Surrogate-model predictions

Within ML-predicted DFT (r2SCAN), interstitial sulfur (Sᵢ) diffusion in zinc-blende aluminum arsenide (charge state +2) is found to have a migration barrier of 1.29 eV.